Surrogate-model predictions

4H-SiC (P63mc), Nb on C's site next to Si on C's site by ML-HSE06 → binding energy (positive if they attract) (Nb_C(+2) + Si_C(+1) → Nb_C–Si_C(+3)) 0.25 eV
alpha-Al$_2$O$_3$ (R$\bar{3}$c), $\mathrm{La_{Al}}$-$\mathrm{Ga_{O}}$ complex by ML-predicted HSE06 → binding energy (positive if they attract) (between neutral defects) 0.99 eV
monoclinic HfO$_2$ (P2$_1$/c), $\mathrm{Co_{i}}$-$\mathrm{Na_{Hf}}$ complex by ML-estimated HSE06 → binding energy (positive if they attract) (Na_Hf(-2) + Co_i(+2) → Na_Hf–Co_i(0)) 2.95 eV
β-Ga$_2$O$_3$ (C2/m), $\mathrm{Si_{Ga}}$-$\mathrm{Hf_{Ga}}$ complex by estimated HSE06 → binding energy (positive if they attract) (Fermi level at the host's own trapped hole's level) -0.28 eV
α-quartz SiO$_2$ (P3$_2$21), $\mathrm{Re_{Si}}$-$\mathrm{C_{O}}$ complex by ML-predicted HSE06 → binding energy (positive if they attract) (C_O(+2) + Re_Si(+2) → C_O–Re_Si(+4)) -0.89 eV
w-AlN, $\mathrm{Sc_{Al}}$-$\mathrm{C_{Al}}$ complex by ML-estimated HSE06 → binding energy (positive if they attract) (C_Al(+1) + Sc_Al(0) → C_Al–Sc_Al(+1)) 0.29 eV